ML estimates for known or invented materials (not calculations).

Compound, Space group, Case, Method, Remark, Result
Rb2Hf4TaNbN8, P2/m, -, ML-r2SCAN, -, estimated energy gap 0.00 eV
Rb3Ca2PaO6, C2/m, "(20-1) surface, from the bulk band edges", ML-HSE06, -, ionization potential (IP) 3.65 eV
nickel(111)–beryllium aluminate (100) interface, -, -, ML-r²SCAN+rVV10 with HSE06 band edges, -, n-type SBH 5.25 eV
ZrS₃ (zirconium trisulfide), "Cmcm, #63", P_S center, ML-HSE06, further charges may be stable, (0/-1) level relative to the valence band maximum 1.19 eV
cubic HoRh(110)/cubic boron nitride (100) stack, -, -, ML-r²SCAN+rVV10 with HSE06 band edges, this method failed a lab check; 4f levels left out, n-type SBH 3.40 eV
single-layer platinum diselenide on a vanadium disulfide electrode, -, -, ML-r²SCAN+rVV10 with HSE06 band edges, this method failed a lab check, n-type SBH 1.23 eV
Ni₅SiTe₂, "I4/mmm, #139", (001)-oriented surface, ML-r²SCAN+rVV10, -, specific surface energy 0.22 J m-2
amorphous Si58Ta33Y9 oxide, -, -, ML-r2SCAN, a learned potential made the glass, formation energy -3.00 eV per atom